Machine-learning estimates, not calculations

| compound | method | remark | work of separation [J/m²] |
|---|---|---|---|
| fcc Co (111)/CuGaTe2 (110) interface | ML-r²SCAN+rVV10 | this method failed a lab check: work of separation | 1.7 |
| Hf (10-11)/Ni3Sn4 (001) interface | ML-r²SCAN+rVV10 | - | 3.36 |
| P4/nmm ZrSiSe(001) on Fd-3m C(100) | ML-r²SCAN+rVV10 | this method failed a lab check: work of separation | 1.87 |
| Fm-3m TiN(100) on P6322 Ni3N(0001) | ML-r²SCAN+rVV10 | - | 2.69 |
| Pb (100)/VN (100) interface | ML-r²SCAN+rVV10 | - | 0.84 |
| Ba2ZrO4 (001)/OsSi (100) interface | ML-r²SCAN+rVV10 | - | 1.43 |
| ZrAl3 (101)/SrS2 (112) interface | ML-r²SCAN+rVV10 | this method failed a lab check: work of separation | 1.77 |
| Zr2Ni (101)/VP (10-10) interface | ML-r²SCAN+rVV10 | - | 3.9 |
| Pt (110)/Ge (100) interface | ML-r²SCAN+rVV10 | this method failed a lab check: work of separation | 4.43 |
| Nb3Si2 (111)/TbHg (100) interface | ML-r²SCAN+rVV10 | - | 3.08 |
| Lu (0001)/LaPt2 (111) interface | ML-r²SCAN+rVV10 | - | 3.09 |
| Fm-3m Rh2P(111) on P63/mmc TaS2(0001) | ML-r²SCAN+rVV10 | - | 1.37 |
| Fm-3m SnTe(111) on F-43m ZnS(111)B | ML-r²SCAN+rVV10 | - | 0.61 |
| orthorhombic SrZrO3 (001)/CuGaS2 (101) interface | ML-r²SCAN+rVV10 | - | 1.04 |
| HfGe2 (010)/HoTl (111) interface | ML-r²SCAN+rVV10 | - | 2.32 |
| Fm-3m Rb2Te(110) on R-3m CuInO2(01-12) | ML-r²SCAN+rVV10 | - | 0.79 |